1. Y2HgGeP4 (I-4, #82): ML-HSE06 hybrid DFT estimated band gap 1.3 eV
2. Rh4V3Li3O14 (Cmc2_1, #36): ML-HSE06 hybrid DFT estimated band gap 2.0 eV